# Output of a DFT surrogate for possibly hypothetical materials

We ran ML-r²SCAN on the (100) surface of ordered Zr0.2Ti0.8Rh (P4/mmm) and found that its work function Φ is 3.87 eV.

When the (10-10) surface of BaAl2SbPt5Rh (P6/mmm) is calculated with ML-r2SCAN+rVV10, the work function Φ is 3.68 eV.

When the (010) surface of PdRhSn (Pnma) is calculated with ML-r2SCAN+rVV10, the work function Φ is 4.69 eV.

We ran ML-r²SCAN on the (011) surface of FeAs (Pnma) and found that its work function Φ is 4.94 eV.

When the (041) surface of Ca3Y2Mg18Cu12 (Cmmm) is calculated with ML-r²SCAN, the work function Φ is 3.37 eV.

We ran ML-r²SCAN on the (110) surface of Mo4Ru (I4/m) and found that its work function Φ is 4.09 eV.

When the (110) surface of IrTa2O6 (P42/mnm) is calculated with ML-r2SCAN+rVV10, the work function Φ is 5.19 eV.

We ran ML-r²SCAN on the (10-1) surface of La6ScZn2 (C2/m) and found that its work function Φ is 2.95 eV.

We ran ML-r²SCAN on the (110) surface of Zr2MoN2 (I4/mmm) and found that its work function Φ is 3.06 eV.

When the (010) surface of Ho2Th (Immm) is calculated with ML-r²SCAN, the work function Φ is 3.26 eV.

When the (110) surface of Ag2MnSe3 (C2/c) is calculated with ML-r²SCAN, the work function Φ is 5.45 eV.

When the (20-21) surface of Fe3Ga2Ge (P6/mmm) is calculated with ML-r²SCAN, the work function Φ is 4.44 eV.

When the (110) surface of NbMnCo (Imma) is calculated with ML-PBEsol, the work function Φ is 4.25 eV.

We ran ML-r²SCAN on the (201) surface of Pd2S (Pnma) and found that its work function Φ is 5.22 eV.

When the (001) surface of Co3SnSb2 (I4/mmm) is calculated with ML-r²SCAN, the work function Φ is 4.54 eV.

When the (100) surface of RbW4O12 (Im-3m) is calculated with ML-r²SCAN, the work function Φ is 4.56 eV.

We ran ML-r2SCAN+rVV10 on the (101) surface of Ti3Mn6V5As6 (Pmm2) and found that its work function Φ is 3.99 eV.

When the (103) surface of Zr2V (I4/mmm) is calculated with ML-r²SCAN, the work function Φ is 4.03 eV.

We ran ML-r2SCAN+rVV10 on the (11-1) surface of TiMnAl5Fe2 (C2/c) and found that its work function Φ is 4.24 eV.

When the (10-13) surface of Sb2Se (P-3m1) is calculated with ML-r2SCAN+rVV10, the work function Φ is 4.39 eV.

When the (10-10) surface of Ho5BSb3 (P63/mcm) is calculated with ML-r²SCAN, the work function Φ is 3.92 eV.

When the (310) surface of Ca3MgIn2 (C2/m) is calculated with ML-r²SCAN, the work function Φ is 3.23 eV.

When the (201) surface of CaRhO3 (Pbam) is calculated with ML-r²SCAN, the work function Φ is 5.19 eV.

When the (001) surface of LaCoGa4 (Pmma) is calculated with ML-r²SCAN, the work function Φ is 3.17 eV.